Output of a DFT surrogate for possibly hypothetical materials (not first-principles results).

At the ML-r²SCAN+rVV10 level, amorphous ZnO–TiO2 (54 mol% ZnO, 46 mol% TiO2) (remark: a learned potential made the glass) shows a formation energy per atom of -2.55 eV/atom.

According to ML-BEEF-vdW, on RPBE's structures, Li2Ga2Co5Sn(010) surface in Cm has a N adsorption energy (BEEF-vdW) of -0.79 eV.

According to ML-r²SCAN, the (010) surface of BaCu2GeS4 in I222 has an ionization potential (IP) of 5.35 eV.

According to ML-r²SCAN, Li5Rh3O8 in P-1 has a hole eff. mass of 4.6 mₑ.

At the ML-r²SCAN level, RuRhAs2 in Pmn21 shows a predicted bandgap energy of 0.00 eV.

At the ML-HSE06 + spin-orbit coupling level, Al0.3125Ga0.6875As0.9375P0.0625/In0.3125Al0.3125Ga0.375P on Ge(110) (remark: this method failed a lab check) shows a valence band offset (Al0.3125Ga0.6875As0.9375P0.0625 relative to In0.3125Al0.3125Ga0.375P) of 0.42 eV.

According to ML-r²SCAN, Sr2N2S in P42/mmc has a predicted bandgap energy of 0.70 eV.

At the ML-r²SCAN+rVV10 with HSE06 band edges level, 1L-PbI2/Fe(110) (remark: this method failed a lab check) shows an n-type SBH of 0.66 eV.

At the ML-r²SCAN level, Sr3C3H2 in Cmcm shows a hole eff. mass of 1.33 mₑ.

According to ML-HSE06 + spin-orbit coupling, In0.1875Al0.75Ga0.0625As/Al0.0625In0.9375As on GaAs(001) (remark: this method failed a lab check) has a conduction band offset (In0.9375Al0.0625As relative to In0.1875Al0.75Ga0.0625As) of -0.75 eV.

At the ML-r²SCAN+rVV10 level, amorphous SiO2-GeO2 (molar ratio 66:34) (remark: a learned potential made the glass) shows a ρ of 2.71 g/cm3.

At the ML-r²SCAN level, largely disordered HfPt on amorphous HfSiO4 (remark: a learned potential made the glass; this method failed a lab check) shows an EWF of 4.01 eV.

At the ML-r²SCAN level, Rb3Y3SnO8 in R-3m shows an electron effective mass of 0.52 mₑ.

According to ML-r²SCAN+rVV10, K2HgSiTe4 in I-42m has a lattice contribution to the thermal conductivity at 300 K (directional average, single isotope per element, r2SCAN + BTE) of 0.73 W/m-K.

At the ML-vdW-DF-cx level, Tl2Pt3SnS6 in P-3m1 shows a predicted bandgap energy of 0.82 eV.

At the ML-r²SCAN level, LiCuFeSnS4 in I-4 shows a heat of formation of -0.69 eV/atom.